A fitted model's guesses for known or invented materials.

## HfPd₃ on top of F-terminated diamond(110)
ML-r2SCAN with HSE06 band edges results
remark: this method failed a lab check
n-type Schottky barrier height: 0.8 eV

## AgTaO₃/SrSnO₃ heterojunction, coherently strained to (001)-oriented LaYO₃
an ML model of a dielectric-dependent hybrid + SOC results
remark: this method failed a lab check
band offset CBM(SrSnO₃) − CBM(AgTaO₃): -0.3 eV

## RuI₄ (P-43m)
ML-r2SCAN+rVV10 results
electron effective mass m*: 2.7 m_0

## RhLi₂GeO₆ (Pnn2)
ML-r²SCAN results
shear modulus μ: 72 GPa

## Si₀.₇₁₈₇₅Ge₀.₂₈₁₂₅/Si heterojunction, coherently strained to (001)-oriented Si₀.₈₁₂₅Ge₀.₁₈₇₅
ML-HSE06 + SOC results
remark: this method failed a lab check
band offset CBM(Si) − CBM(Si₀.₇₁₈₇₅Ge₀.₂₈₁₂₅): -0.2 eV

## ordered Sr₀.₇₅Ca₀.₂₅O (Pm-3m), H at an interstitial site
an ML model of the study of a defect (r2SCAN, against HSE06's band edges) results
remark: further charges may be stable
E_form (mid-gap Fermi level, growth conditions favoring the defect): 1.1 eV

## Pd6AlSnBe (P-6)
ML-GGA-PBEsol results
bulk modulus B_0: 172 GPa

## V₂TiO₆ (Pmn2₁)
ML-r2SCAN+U results
shear modulus μ: 104 GPa